Values estimated by a neural network for materials that may not exist:

With ML-DFT-r2SCAN, we obtain for W$_2$TaTi$_2$CuN$_6$ [No. 63] a shear modulus of 166 GPa.
With ML-DFT-r2SCAN, we obtain for PtZrP [Pnnm] a shear modulus of 72 GPa.